Estimates, from a fitted model

# ML-estimated fundamental gap [eV]; ML-estimated Debye θ [kelvin]; ML-estimated bulk modulus B [GPa]; ML-estimated formation enthalpy [eV/atom]
Al$_2$BaSe$_4$ = 4.19 230 31.9 -1.6
Cs$_2$AgBiI$_{3.42}$Br$_{2.58}$ = 2.07 120 20.5 -1.1
Be$_3$AsSe$_4$I = 2.26 240 33.2 -0.62
FeGe0.12C6Sn1.88N6 = 3.98 260 18.6 0.28
Nb$_2$Sn$_2$O$_{2.1}$Se$_{4.9}$ = 0.92 220 49.5 -1.1
Cs$_9$PrCdSb$_4$O$_{10}$ = 2.58 170 26.9 -1.7
Cu$_{1.72}$Zn$_{1.16}$Sn$_{0.792}$Si$_{0.198}$Se$_4$ (I$\bar{4}$, No. 82) = 1.16 250 60 -0.51
BiSiNO$_2$ = 2.76 370 95 -1.6
In$_{0.85}$Ga$_{0.15}$P$_{0.88}$Sb$_{0.12}$ = 1.19 290 68 -0.32
AsNO (I$\bar{4}$2d, No. 122) = 3.66 350 41.3 -0.46
Rb$_2$Cd(WO$_3$)$_2$ = 1.49 310 91 -2.0
Na$_2$BaGeO$_4$ (R3c, No. 161) = 4.87 350 64 -2.4
CsPb$_{0.81}$Sn$_{0.19}$I$_3$ = 1.52 110 13.0 -1.1
PbSn(BO$_3$)$_2$ = 4.02 390 105 -2.2
Pt(SO$_3$)$_2$ = 2.74 220 20.8 -1.1
Cu3Sb0.2As0.8S4 = 1.22 320 78 -0.24
RbCuSe$_4$ = 1.27 170 20.0 -0.47
Rb$_2$Cd(GeSe$_3$)$_2$ = 2.17 160 18.8 -0.79
HfSe1.63Te0.37 = 0.75 190 36.4 -1.4
CuGa$_{0.5}$In$_{0.5}$S$_2$ = 1.90 310 77 -0.68
AgBiSe1.8Te0.2 = 0.40 170 54 -0.26
CuGa$_{0.29}$Cr$_{0.71}$O$_2$ = 2.94 460 163 -1.7
Ba$_5$B$_3$ClO$_9$ = 5.13 280 63 -3.1
HgInGaSe$_4$ = 1.72 190 36.5 -0.58